Values estimated by a neural network for real and hypothetical materials (not calculations).

When CaSi on Ga2AsP(110) is calculated with ML-r2SCAN, the interface energy is -0.40 J/m².
When C15H12N2ORu (P-1, triclinic) is calculated with ML-r²SCAN+rVV10, the predicted band gap is 2.34 eV.
When amorphous Ge60Nb25Se15 is calculated with ML-r2SCAN (remark: a learned potential made the glass), the static dielectric constant is 21.2.
When the (101) surface of K3BiF6 (potassium bismuth fluoride) (P42/m, tetragonal) is calculated with ML-r²SCAN+rVV10, the surface energy is 0.34 J/m2.
When Ga4Al6BiSb7P2 (P1, triclinic) is calculated with ML-r²SCANh, the static dielectric constant is 13.1.
When HgC4N2H14Br4 (P21/c) is calculated with ML-r2SCAN, the bulk modulus is 14.3 GPa.
When the interface between ZrAs and β-Ga2O3 (100) is calculated with ML-r2SCAN, the interface energy is -2.11 J/m².
When monolayer α-In2Se3 (octahedral In down) on ZrN(100) is calculated with ML-r²SCAN+rVV10 with HSE06 band edges (remark: this method failed a lab check), the electron barrier is -0.46 eV.